Estimates from a network trained on simulations for possibly hypothetical materials

Compound & Symmetry & Case & Functional & Remark & Result \\
\hline
Na$_3$Tl$_4$GeBBr$_{12}$ & P$\bar{1}$, no. 2 & - & ML-HSE06 & - & predicted energy gap 3.49 eV \\
In0.125Ga0.875Sb/Al0.375Ga0.625Sb on AlAs0.0625Sb0.9375(001) & - & - & ML-HSE06+SOC & this method failed a lab check & VBO (In$_{0.125}$Ga$_{0.875}$Sb relative to Al$_{0.375}$Ga$_{0.625}$Sb) 0.20 eV \\
Ca4AgTe5 & P3m1 & (0001) surface & ML-PBEsol & - & electron work function 5.78 eV \\
tetragonal TmOI (001) on a tetragonal Mn$_3$Ga (001) substrate & - & - & ML-r2SCAN+rVV10 & this method failed a lab check & work of separation (WoS) 0.47 J/m2 \\
ScPd$_3$ contact to H-terminated diamond (110) & - & - & ML-r2SCAN & - & interfacial energy per unit area (γ$_{int}$) 0.46 J/m2 \\
RbEr$_2$CuSe$_4$ & Cmcm, no. 63 & - & ML-r2SCAN+rVV10 & - & hole mass 0.70 m0 \\
KBa$_7$Bi$_3$Se$_3$ & R3, no. 146 & - & ML-r2SCAN & - & bulk modulus 26.7 GPa \\
PdCu3Zn4 & P4/mmm & (111) surface & ML-r2SCAN & - & r2SCAN E$_{ad}$(OOH) 3.28 eV \\